Zn0.1875Cd0.8125Se/AlAs0.4375Sb0.5625 on InAs0.625P0.375(001) was studied in ML-HSE06 with spin–orbit coupling (remark: this method failed a lab check), where its valence band offset Ev(first layer) − Ev(second layer) equals -0.98 eV. Within ML-HSE06 with spin–orbit coupling, the Zn0.4375Mg0.5625S0.875Se0.125–SiGe (81.25% Ge) heterointerface, pseudomorphic on Si0.84Ge0.16(001) (remark: this method failed a lab check) is found to have a valence band offset Ev(first layer) − Ev(second layer) of -2.31 eV. Within ML-HSE06 with spin–orbit coupling, the In0.125Al0.875As0.25Sb0.75–In0.375Al0.625As0.5625Sb0.4375 heterointerface, pseudomorphic on InP(110) (remark: this method failed a lab check) is found to have a valence band offset Ev(first layer) − Ev(second layer) of 0.15 eV. In0.375Al0.5625Ga0.0625N/Al0.3125Ga0.6875N on ZnO(0001) was studied in ML-HSE06 with spin–orbit coupling (remark: this method failed a lab check), where its valence band offset Ev(first layer) − Ev(second layer) equals 0.17 eV. the InAsP (75% P)–In0.75Al0.25As0.25P0.75 heterointerface, pseudomorphic on InP(001) was studied in ML-HSE06 with spin–orbit coupling (remark: this method failed a lab check), where its valence band offset Ev(first layer) − Ev(second layer) equals 0.13 eV. Within ML-HSE06 with spin–orbit coupling, In0.375Ga0.625As/GaP0.4375Sb0.5625 on InP(001) (remark: this method failed a lab check) is found to have a valence band offset Ev(first layer) − Ev(second layer) of -0.27 eV. the ZnCdSe (6.25% Zn)–CdTe heterointerface, pseudomorphic on Zn0.125Cd0.875Se(001) was studied in ML-HSE06 with spin–orbit coupling (remark: this method failed a lab check), where its valence band offset Ev(first layer) − Ev(second layer) equals -1.03 eV. Within ML-HSE06 with spin–orbit coupling, GaAs0.375Sb0.625/GaAs on GaAs(001) (remark: this method failed a lab check) is found to have a valence band offset Ev(first layer) − Ev(second layer) of 0.81 eV. the Si0.25Ge0.65625Sn0.09375–SiGe (68.75% Ge) heterointerface, pseudomorphic on Si(001) was studied in ML-HSE06 with spin–orbit coupling (remark: this method failed a lab check), where its valence band offset Ev(first layer) − Ev(second layer) equals 0.30 eV. the ZnTe–CdMgSe (81.25% Cd) heterointerface, pseudomorphic on InP(110) was studied in ML-HSE06 with spin–orbit coupling (remark: this method failed a lab check), where its valence band offset Ev(first layer) − Ev(second layer) equals 1.04 eV. In0.25Ga0.75Sb/In0.125Al0.8125Ga0.0625As0.8125P0.1875 on GaAs(001) was studied in ML-HSE06 with spin–orbit coupling (remark: this method failed a lab check), where its valence band offset Ev(first layer) − Ev(second layer) equals 1.75 eV. Within ML-HSE06 with spin–orbit coupling, the Ge–SiGe (50% Ge) heterointerface, pseudomorphic on GaAs(001) (remark: this method failed a lab check) is found to have a valence band offset Ev(first layer) − Ev(second layer) of 0.35 eV. the SiGe (84.375% Ge)–SiGe (96.875% Ge) heterointerface, pseudomorphic on GaAs(001) was studied in ML-HSE06 with spin–orbit coupling (remark: this method failed a lab check), where its valence band offset Ev(first layer) − Ev(second layer) equals -0.11 eV. Within ML-HSE06 with spin–orbit coupling, the AlGaN (18.75% Al)–In0.0625Al0.1875Ga0.75N heterointerface, pseudomorphic on AlN(0001) (remark: this method failed a lab check) is found to have a valence band offset Ev(first layer) − Ev(second layer) of -0.14 eV. Within ML-HSE06 with spin–orbit coupling, the Al0.8125Ga0.1875As0.25Sb0.75–Al0.25Ga0.75As0.25Sb0.75 heterointerface, pseudomorphic on InAs(001) (remark: this method failed a lab check) is found to have a valence band offset Ev(first layer) − Ev(second layer) of -0.28 eV. the SiGe (15.625% Ge)–AlAsP (56.25% P) heterointerface, pseudomorphic on GaP(001) was studied in ML-HSE06 with spin–orbit coupling (remark: this method failed a lab check), where its valence band offset Ev(first layer) − Ev(second layer) equals 0.62 eV. the In0.375Al0.5Ga0.125As–GaAs heterointerface, pseudomorphic on ZnTe(001) was studied in ML-HSE06 with spin–orbit coupling (remark: this method failed a lab check), where its valence band offset Ev(first layer) − Ev(second layer) equals -0.38 eV. Within ML-HSE06 with spin–orbit coupling, the InGaAs (68.75% In)–InAlAs (93.75% In) heterointerface, pseudomorphic on In0.25Ga0.75As(001) (remark: this method failed a lab check) is found to have a valence band offset Ev(first layer) − Ev(second layer) of -0.05 eV. the GaAsSb (68.75% Sb)–AlGaP (68.75% Al) heterointerface, pseudomorphic on GaAs(001) was studied in ML-HSE06 with spin–orbit coupling (remark: this method failed a lab check), where its valence band offset Ev(first layer) − Ev(second layer) equals 1.57 eV. Within ML-HSE06 with spin–orbit coupling, the HgTe–In0.0625Al0.625Ga0.3125As heterointerface, pseudomorphic on GaP(001) (remark: this method failed a lab check) is found to have a valence band offset Ev(first layer) − Ev(second layer) of 1.21 eV. Within ML-HSE06 with spin–orbit coupling, the InGaP (50% In)–InAlAs (25% In) heterointerface, pseudomorphic on CdSe0.8125Te0.1875(001) (remark: this method failed a lab check) is found to have a valence band offset Ev(first layer) − Ev(second layer) of 0.08 eV. Within ML-HSE06 with spin–orbit coupling, the GaAsP (93.75% P)–In0.3125Al0.5625Ga0.125P heterointerface, pseudomorphic on GaAs(110) (remark: this method failed a lab check) is found to have a valence band offset Ev(first layer) − Ev(second layer) of 0.44 eV. the GaAsSb (68.75% Sb)–In0.125Ga0.875As0.8125P0.1875 heterointerface, pseudomorphic on InP(001) was studied in ML-HSE06 with spin–orbit coupling (remark: this method failed a lab check), where its valence band offset Ev(first layer) − Ev(second layer) equals 0.46 eV. InP0.625Sb0.375/InP on InP(110) was studied in ML-HSE06 with spin–orbit coupling (remark: this method failed a lab check), where its valence band offset Ev(first layer) − Ev(second layer) equals 0.88 eV. the InAsP (75% P)–InGaAs (87.5% In) heterointerface, pseudomorphic on GaAs(001) was studied in ML-HSE06 with spin–orbit coupling (remark: this method failed a lab check), where its valence band offset Ev(first layer) − Ev(second layer) equals -0.40 eV. the SiGe (15.625% Ge)–SiGe (40.625% Ge) heterointerface, pseudomorphic on GaAs(110) was studied in ML-HSE06 with spin–orbit coupling (remark: this method failed a lab check), where its valence band offset Ev(first layer) − Ev(second layer) equals -0.13 eV. the SiGe (90.625% Ge)–GaAsP (37.5% P) heterointerface, pseudomorphic on Si0.375Ge0.625(001) was studied in ML-HSE06 with spin–orbit coupling (remark: this method failed a lab check), where its valence band offset Ev(first layer) − Ev(second layer) equals 0.68 eV. Within ML-HSE06 with spin–orbit coupling, the ZnCdSe (18.75% Zn)–In0.25Al0.75As0.8125Sb0.1875 heterointerface, pseudomorphic on InP(001) (remark: this method failed a lab check) is found to have a valence band offset Ev(first layer) − Ev(second layer) of -0.71 eV. Within ML-HSE06 with spin–orbit coupling, the InGaAs (75% In)–Al0.375Ga0.625As0.5625Sb0.4375 heterointerface, pseudomorphic on In0.498Ga0.502As(001) (remark: this method failed a lab check) is found to have a valence band offset Ev(first layer) − Ev(second layer) of -0.11 eV. the InAlAs (31.25% In)–In0.25Ga0.75As0.5Sb0.5 heterointerface, pseudomorphic on InP(001) was studied in ML-HSE06 with spin–orbit coupling (remark: this method failed a lab check), where its valence band offset Ev(first layer) − Ev(second layer) equals -0.79 eV. Within ML-HSE06 with spin–orbit coupling, the InAs–InAlAs (62.5% In) heterointerface, pseudomorphic on InP(001) (remark: this method failed a lab check) is found to have a valence band offset Ev(first layer) − Ev(second layer) of 0.31 eV. Within ML-HSE06 with spin–orbit coupling, the ZnCdS (56.25% Zn)–GaAs heterointerface, pseudomorphic on ZnSe(110) (remark: this method failed a lab check) is found to have a valence band offset Ev(first layer) − Ev(second layer) of -1.54 eV.